These calculated values have been blurred a little, so none is exact

4H-SiC, complex of O at an interstitial site and a Ga-on-Si substitution by approximate hybrid DFT (HSE06) → (0/−) level's depth below the conduction band minimum 1.52 eV
baddeleyite-type HfO₂, complex of a Sn-on-Hf substitution and a C-on-O substitution by approximate hybrid DFT (HSE06) → binding energy of the complex (neutral defects, positive means attraction) 1.13 eV
hexagonal La2O3 in P-3m1, N on O's site next to N on O's site by approximate hybrid DFT (HSE06) (remark: the host may rearrange around N_O(+2); a level of N_O–N_O may be missing) → binding energy of the complex (N_O⁰ + N_O²⁺ → (N_O-N_O)²⁺, positive means attraction) 3.75 eV
HfSiO4 in I41/amd, F on O's site next to P on Si's site by approximate hybrid DFT (HSE06) (remark: some electrons of F_O–P_Si(-6) may be the host's own; F_O–P_Si(-6) may not be converged; the host may rearrange around F_O–P_Si(-6); the host may rearrange around F_O(-1); some electrons of P_Si(-5) may be the host's own; P_Si(-5) may not be converged) → binding energy of the complex (Fermi level at the conduction band minimum, positive means attraction) 1.35 eV
zinc blende Si₀.₅Ge₀.₅ in F4̄3m, #216, complex of F at an interstitial site and a C-on-Si substitution, an ordered alloy by approximate hybrid DFT (HSE06) (remark: the host may rearrange around C_Si–F_i(0); C_Si(0) can rearrange into a lower defect; F_i can rearrange into a lower defect) → binding energy of the complex (neutral defects, positive means attraction) 0.03 eV
zinc blende GaAs in F4̄3m, #216, complex of a vacant As site and antisite Ga on the As sublattice by approximate hybrid DFT (HSE06) (remark: Ga_As–v_As(-3) can rearrange into a lower defect; Ga_As–v_As can rearrange into a lower defect) → (−/3−) level relative to the valence band maximum 1.68 eV
ordered Hf₀.₅Zr₀.₅O₂ in Pc, #7, complex of H at an interstitial site and a Ti-on-Hf substitution, an ordered alloy by approximate hybrid DFT (HSE06) → (2+/+) level relative to the valence band maximum -0.01 eV
Ge in Fd3̄m, #227, Heᵢ diffusion, diamond-cubic, neutral charge state by approximate DFT (r2SCAN) → ΔEm for 3D migration 0.97 eV
beta-Ga2O3 in C2/m, N on O's site next to Ti on Ga's site by approximate hybrid DFT (HSE06) (remark: N_O–Ti_Ga(+5) may not be converged; N_O–Ti_Ga(+4) may not be converged; the host may rearrange around N_O–Ti_Ga(+5)) → (5+/4+) level relative to the valence band maximum 0.37 eV
ZrSiO4 in I41/amd, F on O's site next to a vacancy of Si by approximate hybrid DFT (HSE06) (remark: F_O–v_Si can rearrange into a lower defect; v_Si can rearrange into a lower defect) → binding energy of the complex (F_O⁺ + Va_Si⁴⁻ → (F_O-Va_Si)³⁻, positive means attraction) 3.08 eV
Si2N2O in Cmc21, Cr migration by the interstitial mechanism, orthorhombic, charge +2, unpaired electrons: 4 by approximate DFT (r2SCAN) → migration energy along [0 0 1] 0.32 eV
C in Fd3̄m, #227, complex of a substitutional S impurity and a substitutional Mg impurity by approximate hybrid DFT (HSE06) → binding energy of the complex (Mg_C⁻ + S_C²⁺ → (Mg_C-S_C)⁺, positive means attraction) 4.36 eV
cubic In₂O₃, complex of H at an interstitial site and a vacant In site by approximate hybrid DFT (HSE06) (remark: the host may rearrange around v_In–H_i(+1)) → binding energy of the complex (Va_In⁰ + Hᵢ⁺ → (Va_In-Hᵢ)⁺, positive means attraction) 1.48 eV
wurtzite GaN in P63mc, C on Ga's site next to Si on Ga's site by approximate hybrid DFT (HSE06) → (2+/+) level relative to the valence band maximum 2.39 eV
ZrO₂ in P2₁/c, #14, Nb–vacancy pair moving on the Zr sublattice, monoclinic, 3- charge state by approximate DFT (r2SCAN) → migration energy along [0 0 1] 2.68 eV
InGaZnO₄ in P2/m, #10, complex of a N-on-O substitution and a N-on-O substitution, an ordered alloy by approximate hybrid DFT (HSE06) → (+/−) level relative to the valence band maximum 2.26 eV